{"formula": "Ca₄HfN₄", "sg": "P2/m", "xc": "ML-r²SCAN, averaged at 300 K, over all directions", "avg. mh* [m_e]": 2.57}
{"formula": "TiInW2O8", "sg": "P-3m1", "xc": "ML-HSE06", "ε∞": 3.93}
{"formula": "NbAl₃/Cd₂SeTe(001) Schottky junction", "xc": "ML-r²SCAN with HSE06 band edges", "remark": "this method failed a lab check", "Schottky barrier Φn [eV]": -0.12}
{"formula": "a-In₁₉Sb₁₅Zr₇Se₅₉", "xc": "ML-r²SCAN with HSE06's shift", "remark": "a learned potential made the glass; this method failed a lab check", "predicted optical band gap Eg from the Tauc plot [eV]": 1.46}
{"formula": "Sr₆Zr₃O₁₀S₂", "sg": "P2₁/c", "case": "(101̄) surface plane, from the bulk band edges", "xc": "ML-r2SCAN", "valence band maximum below the vacuum level [eV]": 4.35}
{"formula": "Bi solute in Ta at 650 K", "xc": "ML-r2SCAN", "Gibbs energy of GB segregation [eV]": -0.73}
{"formula": "Ta₃Nb₉Re₂W₆", "sg": "Ama2", "xc": "ML-r2SCAN", "predicted band gap [eV]": 0.00}
{"formula": "WSeS", "sg": "P3̄m1", "case": "vacancy on the S sublattice", "xc": "ML-r²SCAN+rVV10 with HSE06 band edges", "remark": "further charges may be stable", "acceptor ionization energy (0/1-) [eV]": 1.09}
{"formula": "RuO₂(110)/1L-Bi₂Se₃", "xc": "ML-r²SCAN+rVV10", "unrelaxed interfacial cleavage energy [J/m2]": 0.40}
{"formula": "Co₆As₄P₂SeS₂", "sg": "R3̄", "xc": "ML-r2SCAN", "incompressibility [GPa]": 154}
{"formula": "P-3m1 PtTe2(0001) on P63mc AlN(0001)A, fit 3", "xc": "ML-r²SCAN+rVV10 with HSE06 band edges", "remark": "this method failed a lab check", "Schottky barrier Φn [eV]": 2.40}
{"formula": "BaWTeO5F2", "sg": "P21/c", "case": "Cl on O's site", "xc": "ML-r²SCAN with HSE06 band edges", "remark": "further charges may be stable", "trap level Et − Ev (1+/0) [eV]": 2.98}
{"formula": "wurtzite-stannite Cu₂HgSiS₄", "case": "substitutional Al impurity at the Si site", "xc": "ML-HSE06", "remark": "further charges may be stable", "acceptor ionization energy (0/1-) [eV]": 0.07}
{"formula": "ZrSiSe/1L-MoSSe (S side down)", "xc": "ML-r²SCAN+rVV10", "unrelaxed interfacial cleavage energy [J/m2]": 0.30}
{"formula": "Hf₃Cu₆Ga₅", "sg": "C2/m", "xc": "ML-PBEsol", "predicted band gap [eV]": 0.00}
{"formula": "a-Hf₀.₈Zr₀.₂O₁.₂₂N₀.₅₂–SiGe interface", "xc": "ML-r²SCAN with hybrid band edges", "remark": "a learned potential made the glass; this method failed a lab check", "electron tunneling barrier [eV]": 1.29}